Machine-learning estimates, not calculations

With ML-predicted HSE06, we obtain for an oxygen vacancy next to the nitrogen interstitial (V<sub>O</sub>–N<sub>i</sub>) in monoclinic HfO<sub>2</sub> an association energy (positive = bound) for Fermi energy at mid-gap of 2.39 eV.